# Estimates from a network trained on simulations for possibly hypothetical materials

[ML-HSE06] Cs2HfTa3O9F3 (P213): estimated bandgap energy = 5.69 eV
[ML-r²SCAN] La6NiGa2 (P-62m): formation energy = -0.37 eV per atom
[ML-r²SCAN] glassy TaZr (atomic ratio Ta:Zr = 55:45) (remark: a learned potential made the glass): mass density = 11.40 g/cm³
[ML-r²SCAN] sodalite-type Cd4Al6O12S: εs = 6.7
[ML-r²SCAN] Y4Al5Ir4Pt (P4/nmm): ħω_p = 3.24 eV
[ML-HSE06] KRaHgAs (F-43m): estimated bandgap energy = 1.27 eV
[ML-r²SCAN] Cu6AlTa7O22 (R-3), neutral V(O) center, O-rich: formation energy E_f = 4.89 eV
[ML-r2SCAN+rVV10 with HSE06 band edges] F-43m GaSb(110) on R-3m RbTbSe2(0001) (remark: 4f levels left out): valence band offset ΔEv (positive if lower in RbTbSe2) = -0.45 eV
[ML-r²SCAN] Ir8Au (I4/mmm), (001) slab: work function Φ = 5.05 eV
[ML-r²SCAN] Sc2V3PtAu15 (Cm): estimated bandgap energy = 0.00 eV
[ML-r²SCAN] Si–Ta–O–N glass (24.7 at.% Si, 11.1 at.% Ta, 38.5 at.% O and 25.7 at.% N) (remark: a learned potential made the glass): per-atom formation energy = -2.06 eV per atom
[ML-r2SCAN with HSE06 band edges] lanthanum gallium oxide (Pnma), Eu(La) center, in the growth that favours it most (remark: further charges may be stable): defect formation energy at mid-gap = 0.24 eV
[ML-r2SCAN+U+rVV10] Cr2SnO5 (P-1): estimated bandgap energy = 2.23 eV
[ML-r2SCAN+U+rVV10] Cs3Ag3MnBr8 (R-3m): conduction-band effective mass = 0.38 m_e
[ML-r²SCAN] amorphous SiO2/HfO2 gate stack with 75% Ga–25% Sm oxide dipole layer (remark: a learned potential made the glass; this method failed a lab check; the HfO2 is largely crystalline): Vth shift = -0.084 V
[ML-r2SCAN with HSE06 band edges] Sc5Si3–silicon(100) interface, with interfacial Mo (remark: this method failed a lab check): barrier height ΦBn = 0.19 eV
[ML-r²SCAN] La3Al4Ag8 (I-4): formation energy = -0.30 eV per atom
[ML-r2SCAN with hybrid band edges] 4H-SiC–a-Y0.7Ta0.3O1.8 interface (remark: a learned potential made the glass; this method failed a lab check): conduction band offset ΔEc (positive if lower in 4H-SiC) = 0.21 eV
[ML-HSE06+SOC] interface of Hg0.5Zn0.3125Mg0.1875Se with In0.0625Al0.9375Sb grown on InP0.5625Sb0.4375(110) (remark: this method failed a lab check): valence band offset ΔEv (positive if lower in In0.0625Al0.9375Sb) = -0.81 eV
[ML-r²SCAN] SrZrB2S6 (R-3): estimated bandgap energy = 1.94 eV
[ML-HSE06+SOC] interface of In0.5Ga0.5As with Si0.625Ge0.375 grown on Si0.3125Ge0.6875(001) (remark: this method failed a lab check): valence band offset ΔEv (positive if lower in Si0.625Ge0.375) = 0.16 eV
[ML-r²SCAN] Zr3NiTe3 (P4mm), (001) slab: E_surf = 0.11 J/m^2
[ML-r²SCAN] Ag2MgPb2F14 (C2/m), (31-1) slab, from the bulk band edges: VBM depth below vacuum = 8.87 eV
[ML-r²SCAN] LiAlP2S6 (P21/c), (11-1) slab: VBM depth below vacuum = 6.49 eV